Values estimated by a neural network for real and hypothetical materials (not first-principles results)

[ML-r2SCAN] amorphous (Al2O3)0.65(Y2O3)0.24(B2O3)0.11 (remark: a learned potential made the glass): zero-frequency dielectric constant = 10.3